Properties predicted by machine learning for known or invented materials (not calculations):

When the Mg_Ir–Ir_Mg double antisite in cubic Mg8Ir4B (magnesium iridium boride) [Fd-3m, #227] (charge: 0) is calculated with ML-r²SCAN, the formation energy of a pair of neighbouring anti-site defects is 2.30 eV.
We ran ML-r²SCAN+rVV10 on the Ge_Te–Te_Ge double antisite in rhombohedral ordered GeTe0.875S0.125 [R3m, #160] (charge: 0) and found that its formation energy of a pair of neighbouring anti-site defects is 1.24 eV.